These calculated values have been blurred a little, so none is exact

approximate HSE06 predicts that the Ga_Al-La_Al pair in alpha-Al2O3 has a E_C − ε(0/-2) of 1.03 eV. approximate HSE06 predicts that a complex of the N-on-C substitution and the O_i defect at nearest-neighbour separation in 4H-SiC has a +1/-1 level below the conduction band minimum of 2.04 eV. approximate HSE06 predicts that As on the Si site next to a F interstitial in diamond cubic Si (Fd-3m) has a transition level below conduction band (+2/0) of 0.94 eV.